Surrogate-model predictions

estimated r²SCAN+rVV10 run on C15 NdMg₂(111) on top of cubic BP(111)A (remark: this method failed a lab check: work of separation) finished: work of separation = 3.01 J m-2
estimated r²SCAN+rVV10 run on Pnma Co2Si(100) on P42/nmc HfO2(001) (remark: this method failed a lab check: work of separation) finished: work of separation = 2.02 J m-2
estimated r²SCAN+rVV10 run on hexagonal Ti(0001) on top of orthorhombic Sb₂S₃(101) (remark: this method failed a lab check: work of separation) finished: work of separation = 3.53 J m-2
estimated r²SCAN+rVV10 run on tetragonal MnIr(110) on top of orthorhombic CsPbBr₃(010) (remark: this method failed a lab check: work of separation) finished: work of separation = 1.22 J m-2
estimated r²SCAN+rVV10 run on orthorhombic FeAl₃Si₂(100) on top of hexagonal Ni₃N(101̄1) finished: work of separation = 4.45 J m-2
estimated r²SCAN+rVV10 run on NaCl-type ThGe(100) on top of cubic CdS(110) (remark: this method failed a lab check: work of separation) finished: work of separation = 1.01 J m-2
estimated r²SCAN+rVV10 run on hexagonal InN(101̄0) on top of cubic BaTe(100) finished: work of separation = 0.79 J m-2
estimated r²SCAN+rVV10 run on tetragonal MoO₂(101) on top of hexagonal LaCu₂(0001) finished: work of separation = 2.74 J m-2
estimated r²SCAN+rVV10 run on Fm-3m CoSi2(110) on P42/mnm SnO2(110) (remark: this method failed a lab check: work of separation) finished: work of separation = 2.1 J m-2
estimated r²SCAN+rVV10 run on cubic ZrC(100) on top of L12 Ni₃Si(111) finished: work of separation = 2.87 J m-2
estimated r²SCAN+rVV10 run on Pm-3m LiTl(100) on P4/mbm YB4(001) finished: work of separation = 2.96 J m-2
estimated r²SCAN+rVV10 run on tetragonal Zr₃Si(110) on top of PbFCl-type CaHBr(001) (remark: this method failed a lab check: work of separation) finished: work of separation = 0.57 J m-2
estimated r²SCAN+rVV10 run on hexagonal Hf₂S(101̄2) on top of fluorite-type HgF₂(111) (remark: this method failed a lab check: work of separation) finished: work of separation = 5.31 J m-2
estimated r²SCAN+rVV10 run on hexagonal BaAgP(0001) on top of cubic CdTe(111)B finished: work of separation = 1.09 J m-2
estimated r²SCAN+rVV10 run on tetragonal MoO₂(101) on top of orthorhombic CsO(011) (remark: this method failed a lab check: work of separation) finished: work of separation = 0.54 J m-2
estimated r²SCAN+rVV10 run on cubic SrMg(111) on top of cubic YZn(100) finished: work of separation = 1.83 J m-2